# Predictions of a model fitted to DFT for known or invented materials

When Sm3RhO6 (R-3) is calculated with ML-GGA-PBEsol, the electronic contribution to the dielectric constant is 5.5.
When Ra6AsP2N3O9 (P2_1/c, no. 14) is calculated with ML-r²SCAN, the electronic contribution to the dielectric constant is 3.7.
We ran ML-r²SCAN+U and HSE06 on Ba2MnSnPO8 (R3m) and found that its electronic contribution to the dielectric constant is 3.5.
We ran ML-HSE on Sr2(VO4)I (P2_1/c, no. 14) and found that its electronic contribution to the dielectric constant is 3.3.
We ran ML-r²SCAN on KSn2I5 (potassium tin iodide) (I4/mcm, no. 140) and found that its electronic dielectric permittivity ε_el (r2SCAN meta-GGA) is 6.0.
When intermetallic Rb3AgPb4 (Pmmn, no. 59) is calculated with ML-r²SCAN, the electronic contribution to the dielectric constant is 11.
We ran ML-r²SCAN+U and HSE06 on Ca9YSi3SbO18 (P2_1, no. 4) and found that its electronic contribution to the dielectric constant is 3.2.
When CsTmSe2 (P63/mmc) is calculated with ML-HSE, the electronic contribution to the dielectric constant is 5.0.
When CaAu2(MoO4)4 (C2/m) is calculated with ML-HSE, the electronic contribution to the dielectric constant is 3.8.
We ran ML-r²SCAN on Dy3Cu3Sb4 (dysprosium copper antimonide) (I-43d, no. 220) and found that its electronic dielectric permittivity ε_el (r2SCAN meta-GGA) is 23.
When Ag7Ga8RuTe4S12 (P1) is calculated with ML-HSE, the electronic contribution to the dielectric constant is 7.0.
We ran ML-r²SCAN on AgMg2AlS4 (I-42m) and found that its electronic contribution to the dielectric constant is 4.5.
We ran ML-HSE on BaFeP2O7 (I4/mmm) and found that its electronic contribution to the dielectric constant is 2.8.
We ran ML-r²SCAN and r²SCAN+rVV10 on Ga6Te5Se (Cmc2_1, no. 36) and found that its electronic contribution to the dielectric constant is 9.
We ran ML-r²SCAN on YCu2ScO2Se2 (C2) and found that its electronic contribution to the dielectric constant is 7.8.
We ran ML-HSE on SnO(SO4) (Pnma, no. 62) and found that its electronic contribution to the dielectric constant is 2.7.
We ran ML-HSE on LuMg3N3 (lutetium magnesium nitride) (P6_3/mmc, no. 194) and found that its electronic contribution to the dielectric constant is 5.4.
We ran ML-r²SCAN and HSE06 on Sm2NbCu2W2S2O18 (P-1) and found that its electronic contribution to the dielectric constant is 3.8.
When Sr4Ti3ZrO12 (strontium titanium zirconium oxide) (R-3m, no. 166) is calculated with ML-r²SCAN+U and HSE06, the electronic contribution to the dielectric constant is 4.8.
When CaCuN (calcium copper nitride) (P4_2/mmc, no. 131) is calculated with ML-r²SCANh, the electronic contribution to the dielectric constant is 7.6.
We ran ML-r²SCANh on MgZn2S3 (magnesium zinc sulfide) (Cmc2_1, no. 36) and found that its electronic contribution to the dielectric constant is 4.6.
We ran ML-r²SCAN on Cu2GeTiSeS3 (Cm, no. 8) and found that its electronic dielectric permittivity ε_el (r2SCAN meta-GGA) is 12.
When TlCd(AsO2)3 (R3, no. 146) is calculated with ML-r²SCAN, the electronic contribution to the dielectric constant is 4.0.
We ran ML-HSE on KAl5S8 (potassium aluminum sulfide) (C2/m, no. 12) and found that its electronic contribution to the dielectric constant is 5.1.
When C12H10N2O (Pc, no. 7) is calculated with ML-HSE, the electronic contribution to the dielectric constant is 3.0.
We ran ML-r²SCAN on YAgSe2 (yttrium silver selenide) (Pnma, no. 62) and found that its electronic dielectric permittivity ε_el (r2SCAN meta-GGA) is 7.5.
We ran ML-HSE on Hg2CoSiO5 (C2/m, no. 12) and found that its electronic contribution to the dielectric constant is 4.0.
When LiAlSe2 (I-42d) is calculated with ML-HSE06+D3, the electronic contribution to the dielectric constant is 4.6.
We ran ML-HSE on TlSrF6 (thallium strontium fluoride) (R-3, no. 148) and found that its electronic contribution to the dielectric constant is 2.4.
We ran ML-HSE on CdTe2 (Pa-3) and found that its electronic contribution to the dielectric constant is 11.
We ran ML-r²SCAN and r²SCAN+rVV10 on BaInAlTe4 (barium indium aluminum telluride) (P4/nbm, no. 125) and found that its electronic contribution to the dielectric constant is 6.8.
When SnSiAs2 (P2/m) is calculated with ML-r²SCAN, the electronic contribution to the dielectric constant is 9.